# Estimates from a network trained on simulations for known or invented materials (not calculations)

Q: What does ML-r2SCAN meta-GGA give for hexagonal dicalcium germanide [P$\bar{6}$2m, No. 189]?
A: The hydrostatic bulk modulus is 39 GPa.

Task: estimate the ML-r2SCAN meta-GGA result for tetragonal AuCo$_{3}$Sc$_{4}$ [P4/mmm, No. 123].
Answer: hydrostatic bulk modulus 104 GPa

Task: estimate the ML-r2SCAN meta-GGA result for La2PaCu2Ru [P-6m2].
Answer: hydrostatic bulk modulus 72 GPa

Task: estimate the ML-r2SCAN meta-GGA result for tetragonal MgCe$_{3}$CaGe$_{3}$ [P4/mmm, No. 123].
Answer: hydrostatic bulk modulus 53 GPa

Task: estimate the ML-r2SCAN meta-GGA result for cubic SnAgCu [F$\bar{4}$3m, No. 216].
Answer: hydrostatic bulk modulus 88 GPa

Q: What does ML-r2SCAN meta-GGA give for TlGaSnBiRh4 [P4mm]?
A: The hydrostatic bulk modulus is 108 GPa.

Task: estimate the ML-r²SCAN+U result for MgZnAg12F16 [R-3].
Answer: hydrostatic bulk modulus 77 GPa

Q: What does ML-r²SCAN+rVV10 give for triclinic RhPd$_{2}$SrRb$_{3}$F$_{12}$ [P$\bar{1}$, No. 2]?
A: The hydrostatic bulk modulus is 33 GPa.

Task: estimate the ML-r²SCAN+U result for Cr4Fe6Ir3W2O30 [P21].
Answer: hydrostatic bulk modulus 185 GPa

Q: What does ML-r2SCAN meta-GGA give for monoclinic AuIr$_{2}$Sr$_{8}$ [C2/m, No. 12]?
A: The hydrostatic bulk modulus is 22 GPa.

Task: estimate the ML-r2SCAN meta-GGA result for orthorhombic W$_{6}$MoNb [Pmm2, No. 25].
Answer: hydrostatic bulk modulus 299 GPa

Task: estimate the ML-r²SCAN+rVV10 result for monoclinic C$_{10}$H$_{8}$Br$_{2}$HgN$_{2}$Se$_{2}$ [C2/c, No. 15].
Answer: hydrostatic bulk modulus 10 GPa

Q: What does ML-r2SCAN meta-GGA give for tetragonal Ga$_{2}$Pt$_{4}$AuCo [P4/mmm, No. 123]?
A: The hydrostatic bulk modulus is 201 GPa.

Q: What does ML-r2SCAN meta-GGA give for hexagonal Sn$_{3}$Al$_{2}$RhHf$_{3}$ [P$\bar{6}$2m, No. 189]?
A: The hydrostatic bulk modulus is 118 GPa.

Q: What does ML-r2SCAN meta-GGA give for orthorhombic Ga$_{4}$Mg$_{4}$Sr$_{3}$ [Immm, No. 71]?
A: The hydrostatic bulk modulus is 39 GPa.

Q: What does ML-r2SCAN meta-GGA give for tetragonal Ga$_{9}$Co$_{3}$Ti$_{2}$ [I4/m, No. 87]?
A: The hydrostatic bulk modulus is 128 GPa.

Q: What does ML-r2SCAN meta-GGA give for BaMnS3 [P63/mmc]?
A: The hydrostatic bulk modulus is 48 GPa.

Task: estimate the ML-r2SCAN meta-GGA result for SrSeO4 [Cmce].
Answer: hydrostatic bulk modulus 57 GPa

Task: estimate the ML-r²SCAN+U result for orthorhombic Pd$_{3}$SnNi$_{4}$F$_{24}$ [Aea2, No. 41].
Answer: hydrostatic bulk modulus 55 GPa

Task: estimate the ML-r2SCAN meta-GGA result for monoclinic CoGa$_{5}$Zr$_{3}$Mg$_{3}$Lu [C2/m, No. 12].
Answer: hydrostatic bulk modulus 92 GPa

Task: estimate the ML-r2SCAN meta-GGA result for orthorhombic Bi$_{2}$RhAu$_{3}$ [Immm, No. 71].
Answer: hydrostatic bulk modulus 103 GPa

Task: estimate the ML-r2SCAN meta-GGA result for tetragonal RhPd$_{2}$S$_{2}$ [I4/mcm, No. 140].
Answer: hydrostatic bulk modulus 143 GPa

Task: estimate the ML-r²SCAN+U result for rhombohedral Ni$_{6}$Tl$_{3}$Sb$_{2}$AsO$_{18}$ [R3, No. 146].
Answer: hydrostatic bulk modulus 154 GPa

Task: estimate the ML-r2SCAN meta-GGA result for trigonal Sr$_{4}$Ca$_{2}$Si$_{6}$Ni$_{3}$Au$_{9}$ [P3m1, No. 156].
Answer: hydrostatic bulk modulus 80 GPa

Task: estimate the ML-r2SCAN meta-GGA result for tetragonal Al$_{4}$Pd$_{3}$RhBa$_{2}$ [P$\bar{4}$m2, No. 115].
Answer: hydrostatic bulk modulus 66 GPa

Q: What does ML-r²SCAN+rVV10 give for trigonal GeSiSe$_{3}$ [P$\bar{3}$1m, No. 162]?
A: The hydrostatic bulk modulus is 28 GPa.

Q: What does ML-r2SCAN meta-GGA give for hexagonal Gd$_{2}$AuCuO$_{4}$ [P$\bar{6}$m2, No. 187]?
A: The hydrostatic bulk modulus is 121 GPa.

Q: What does ML-r2SCAN meta-GGA give for cubic TmSiSb [F$\bar{4}$3m, No. 216]?
A: The hydrostatic bulk modulus is 72 GPa.

Task: estimate the ML-r2SCAN meta-GGA result for La2Pd3PtZn2 [P3m1].
Answer: hydrostatic bulk modulus 91 GPa

Task: estimate the ML-r²SCAN+rVV10 result for monoclinic SnGeSe$_{2}$ [P2$_{1}$/m, No. 11].
Answer: hydrostatic bulk modulus 27 GPa

Task: estimate the ML-r2SCAN meta-GGA result for BaRhPF [P4/nmm].
Answer: hydrostatic bulk modulus 81 GPa

Q: What does ML-r2SCAN meta-GGA give for tetragonal ZnPd$_{9}$Mg$_{2}$ [P4/mmm, No. 123]?
A: The hydrostatic bulk modulus is 153 GPa.